According to ML-r2SCAN, Y<sub>4</sub>GaNi<sub>5</sub>Sn<sub>3</sub>Ge<sub>3</sub>Ir<sub>4</sub> [#115] has an imaginary dielectric function ε<sub>2</sub> (interband only) at 1 eV of 28.

According to ML-r2SCAN, Sr<sub>2</sub>MgAl [#38] has an imaginary dielectric function ε<sub>2</sub> (interband only) at 1 eV of 27.

According to ML-r2SCAN+rVV10, La<sub>3</sub>TeS<sub>2</sub> [#164] has an imaginary dielectric function ε<sub>2</sub> (interband only) at 1 eV of 12.

At the ML-r2SCAN level, DyRhSi<sub>2</sub> [#63] shows an imaginary dielectric function ε<sub>2</sub> (interband only) at 1 eV of 23.

According to ML-r2SCAN, Hf<sub>4</sub>Cu<sub>3</sub>Sb [#139] has an imaginary dielectric function ε<sub>2</sub> (interband only) at 1 eV of 35.

At the ML-r2SCAN level, Sr<sub>3</sub>Ca<sub>3</sub>Ag<sub>4</sub> [#38] shows an imaginary dielectric function ε<sub>2</sub> (interband only) at 1 eV of 31.

According to ML-r2SCAN+rVV10, Ba<sub>2</sub>LaTe<sub>3</sub> [#71] has an imaginary dielectric function ε<sub>2</sub> (interband only) at 1 eV of 1.0.

According to ML-r2SCAN, Pt<sub>6</sub>AuAl [#123] has an imaginary dielectric function ε<sub>2</sub> (interband only) at 1 eV of 40.

According to ML-r2SCAN, Y<sub>3</sub>NbPd<sub>2</sub> [#123] has an imaginary dielectric function ε<sub>2</sub> (interband only) at 1 eV of 40.

According to ML-r2SCAN, (SF<sub>6</sub>)<sub>7</sub>(PF<sub>6</sub>) [#229] has an imaginary dielectric function ε<sub>2</sub> (interband only) at 1 eV of 0.19.

According to ML-r2SCAN, Mg<sub>2</sub>TiHf<sub>5</sub> [#139] has an imaginary dielectric function ε<sub>2</sub> (interband only) at 1 eV of 41.

At the ML-r2SCAN level, Ca<sub>6</sub>Pt<sub>5</sub>Au [#71] shows an imaginary dielectric function ε<sub>2</sub> (interband only) at 1 eV of 42.